ML estimates for materials that may not exist (not first-principles results):

ML-HSE gives the (001) surface of FeAl₂Se₄ in P4̄2m, tetragonal (from the bulk band edges) a VBM depth below vacuum of 7.0 eV.
an ML model of the study of adsorption in HSE06+D4 (starting from r²SCAN's structures) predicts that the (100) surface of zinc-blende ZnPo has a sulfur adsorption energy E_ads at the HSE06-D4 level of 0.4 eV.
ML-r²SCAN with HSE06 band edges gives Nb5Si3 on GaSb(001) (remark: this method failed a lab check) a Schottky barrier height for electrons of 0.4 eV.
ML-r²SCAN predicts that ThAgAsO in R3̄m, rhombohedral has a high-frequency dielectric constant ε_∞ of 11.
ML-r²SCAN0 predicts that BaSi₂O₂N₂ in P2₁/c, monoclinic has a total (electronic + ionic) dielectric constant of 11.
ML-r²SCAN predicts that the (100) surface of Mg₂TiO₄ (magnesium orthotitanate) in C2/m, monoclinic has a VBM depth below vacuum of 6.5 eV.
ML-r²SCAN+rVV10 with HSE06 band edges predicts that a film of CaZn₂P₂ (0001) [P3̄m1] on MgSiAs₂ (110) [I4̄2d] has a valence band offset ΔE_v (positive if lower in the substrate) of 0.4 eV.
ML-HSE predicts that a-Ti₀.₃₆Al₀.₃₅Si₀.₂₉O₁.₈₂₅ (remark: a learned potential made the glass) has an estimated electronic gap counting tail states of 4.3 eV.
ML-r²SCAN with hybrid band edges gives amorphous DyTaO4 on GaN (remark: a learned potential made the glass; this method failed a lab check; 4f levels left out) a conduction-edge offset (insulator relative to the semiconductor) of 1.6 eV.
ML-r²SCAN+rVV10 gives the (001) surface of Sn4Se5 in I4/m a surface formation energy of 0.3 J/m^2.
ML-r²SCAN+rVV10 gives a single Cr ↔ Sb site swap in Cr₂Sb₃Te₃W in I222, orthorhombic (charge: 0) an energy cost of swapping two nearby atoms of 2.7 eV.
ML-r²SCAN gives LaCu₂ in P6/mmm, hexagonal a modulus of elasticity in shear of 17 GPa.
ML-r²SCAN gives LaRh₂Si₂N in Pca2₁, orthorhombic a modulus of elasticity in shear of 76 GPa.
ML-r²SCAN gives the (100) surface of Sr₂AuGe₂ in C2/m, monoclinic a work function Φ of 2.6 eV.
ML-r²SCAN predicts that amorphous Si56Mg44 oxynitride with 11% N (remark: a learned potential made the glass) has a formation energy of -2.7 eV per atom.
ML-r²SCAN gives the (011̄3) surface of Co₂Al in P3̄m1, trigonal a H adsorption energy (r2SCAN) of -0.7 eV.
ML-r²SCAN gives InYO3 in R3c a compression modulus of 154 GPa.
ML-r²SCAN predicts that CrTaRh₆ in P6̄m2, hexagonal has a formation enthalpy of -0.4 eV per atom.
ML-r²SCAN+rVV10 gives HfSe₃ (001) [P2₁/m] on RbBr (100) [Fm3̄m] (remark: this method failed a lab check) a work per unit area to separate the interface into two free surfaces of 0.2 J/m^2.
ML-r²SCAN gives the Pt(La) alloy at 550 K a segregation free energy at grain boundaries (ΔF_seg) of -1.4 eV.
ML-r²SCAN predicts that MgCdZnO₃ in Pna2₁, orthorhombic has an estimated band gap E_g of 1.5 eV.
ML-r²SCAN+rVV10 predicts that Pbam Pb3O4(100) on Fd-3m Ge(100) (remark: this method failed a lab check) has a work per unit area to separate the interface into two free surfaces of 1.6 J/m^2.
ML-r²SCAN predicts that BiMg₂VS₆ in Pnma, orthorhombic has a formation enthalpy of -1.0 eV per atom.
ML-r²SCAN gives Cr3Ga on GaAs(001) an interfacial energy of 1.7 J/m^2.
ML-HSE predicts that Ca₂FeC₆ in R3̄m, rhombohedral has a high-frequency dielectric constant ε_∞ of 6.5.
ML-r²SCAN predicts that amorphous S55Sn27Zn18 oxide (remark: a learned potential made the glass) has a static dielectric constant of 8.
ML-r²SCAN+rVV10 gives monolayer PtSe2 on CoSi2(110) a rigid work of separation of 1.0 J/m^2.
ML-r²SCAN predicts that a-Ti₀.₇₈Ba₀.₂₂O₁.₇₈ (remark: a learned potential made the glass) has a static dielectric constant of 24.
ML-r²SCAN with HSE06 band edges predicts that Sb-site Si (Si_{Sb}) in gruzdevite (Cu₆Hg₃Sb₄S₁₂) (remark: further charges may be stable) has an acceptor ionization energy (0/-1) of 0.2 eV.
ML-r²SCAN gives NaMgH3 in Pm-3m a formation enthalpy of -0.3 eV per atom.
ML-r²SCAN gives Na2Li2Tc2Br3Cl9 in P1 an effective hole mass of 8 m_0.
ML-HSE gives MnAu2(CN)8·8H2O in P-1 an estimated band gap E_g of 3.5 eV.